Predictions of a model fitted to DFT for real and hypothetical materials:

KHgCrF6 in P312; ML-r2SCAN meta-GGA; hole mass: 33 m₀
CuNiC2O6 in R-3c; ML-r²SCAN+U; hole mass: 3.3 m₀
NaCuF3 in P21/c; ML-r2SCAN meta-GGA; hole mass: 8.0 m₀
Ba5SnPd2F16 in Cm; ML-r2SCAN meta-GGA; hole mass: 26.7 m₀
elpasolite Rb2KHoF6 in Fm-3m; ML-r2SCAN meta-GGA; hole mass: 6.8 m₀
LaZnInTe3 in P21/m; ML-r²SCAN+rVV10; hole mass: 0.57 m₀
Na4Sr2Ti3V3O18 in Cm; ML-r²SCAN+U; hole mass: 3.4 m₀
SrIBr in Fm-3; ML-r²SCAN+rVV10; hole mass: 1.86 m₀
CsYSnBr6 in P312; ML-r²SCAN+rVV10; hole mass: 11.0 m₀
Na5V2F12 in C2/m; ML-r²SCAN+U; hole mass: 24.5 m₀
Sm(NH2SeTe3)3·2H2O in P-1; ML-r²SCAN+rVV10; hole mass: 0.79 m₀
KLi2FeNb2O8 in P-3; ML-r²SCAN+U; hole mass: 9.3 m₀
GePbO2F4 in Cm; ML-r2SCAN meta-GGA; hole mass: 4.7 m₀
C7H13AcN2O12 in P-1; ML-r²SCAN+rVV10; hole mass: 13.1 m₀
BaAgF4 in I4/mcm; ML-r2SCAN meta-GGA; hole mass: 25.6 m₀
CaGa2S4 in Cccm; ML-r²SCAN+rVV10; hole mass: 0.85 m₀
Cs2PdBr4I2 in R3m; ML-r²SCAN+rVV10; hole mass: 1.15 m₀
K4OBrCl in Cmcm; ML-r2SCAN meta-GGA; hole mass: 1.76 m₀
CsBaI3 in P1; ML-r²SCAN+rVV10; hole mass: 4.0 m₀
H32C34SeO11 in P-1; ML-r²SCAN+rVV10; hole mass: 12.3 m₀
TaBr4F in I-4; ML-r²SCAN+rVV10; hole mass: 4.5 m₀
ordered Rb0.5Na0.5HgBr3 in R-3; ML-r²SCAN+rVV10; hole mass: 4.1 m₀
(NO)(BrOF4) in Pnma; ML-r²SCAN+rVV10; hole mass: 7.4 m₀
AgPbAuO4 in Imma; ML-r2SCAN meta-GGA; hole mass: 2.36 m₀
Y2Np2Se3O3 in C2/m; ML-r²SCAN+rVV10; hole mass: 2.84 m₀
Be4AsBr5 in C2/m; ML-r²SCAN+rVV10; hole mass: 0.94 m₀
Cs2Mn(SO4)F3 in P21/c; ML-r²SCAN+U; hole mass: 9.5 m₀
Ca2Al2O5 in Fmmm; ML-r²SCAN+U; hole mass: 1.30 m₀
Zr2Pt2GaBi in I-42d; ML-r2SCAN meta-GGA; hole mass: 1.14 m₀
CsRb2Tl3Cr6O24 in P-1; ML-r2SCAN meta-GGA; hole mass: 13.4 m₀
K2NaSc3Cu2Br8 in P-1; ML-r²SCAN+rVV10; hole mass: 3.6 m₀
K4PbBr3Cl15 in P3c1; ML-r²SCAN+rVV10; hole mass: 3.8 m₀